| formula | space group | theory | Abbe's number |
|---|---|---|---|
| Ba11H9N3O4 | #11 | ML-r2SCAN+rVV10 shifted to the HSE06 gap | 12 |
| Se14H20P2O | #2 | ML-r2SCAN+rVV10 shifted to the HSE06 gap | 11 |
| C10H24AlN3 | #157 | ML-r2SCAN+rVV10 shifted to the HSE06 gap | 54 |
| Na2CdTiF8 | #65 | ML-r2SCAN shifted to the HSE06 gap | 49 |
| Zn2CuF6 | #15 | ML-r2SCAN+U shifted to the HSE06 gap | 73 |
| Ra2CuSi2O7 | #15 | ML-r2SCAN shifted to the HSE06 gap | 46 |
| NaDyO2 | R-3m | ML-r2SCAN shifted to the HSE06 gap | 44 |
| Cu4MgRe2O12 | #160 | ML-r2SCAN shifted to the HSE06 gap | 15 |
| LiPSe3Cl6 | #12 | ML-r2SCAN+rVV10 shifted to the HSE06 gap | 7 |
| Rb4DyYNp2O12 | #11 | ML-r2SCAN shifted to the HSE06 gap | 16 |
| Mo20H18F8Au2N4O2 | #2 | ML-r2SCAN+rVV10 shifted to the HSE06 gap | 8 |
| MnCaI4 | #12 | ML-r2SCAN+U+rVV10 shifted to the HSE06 gap | 21 |
| CsNaI2 | R-3m | ML-r2SCAN shifted to the HSE06 gap + SOC | 24 |
| SrBi4P2O10 | P21/c | ML-r2SCAN shifted to the HSE06 gap | 15 |
| MnSnCl4 | C2 | ML-r2SCAN+U+rVV10 shifted to the HSE06 gap | 18 |
| LiYP2O7 | C2 | ML-r2SCAN shifted to the HSE06 gap | 73 |
| Rb2CdCr2O8·2H2O | #2 | ML-r2SCAN shifted to the HSE06 gap | 22 |
| SrMg3Si4O12 | C2 | ML-r2SCAN shifted to the HSE06 gap | 75 |
| Rb2ZnSe2 | #72 | ML-r2SCAN+rVV10 shifted to the HSE06 gap | 14 |
| Rb2PdO3 | P63/mcm | ML-r2SCAN shifted to the HSE06 gap | 13 |
| Na4AlGaNi2F14 | #74 | ML-r2SCAN+U shifted to the HSE06 gap | 89 |
| Cs4Rb3KH8 | R-3m | ML-r2SCAN+rVV10 shifted to the HSE06 gap | 16 |
| C6H8GdNO9Te | #2 | ML-r2SCAN+rVV10 shifted to the HSE06 gap | 29 |
| CaBi2O4 | #74 | ML-r2SCAN shifted to the HSE06 gap | 11 |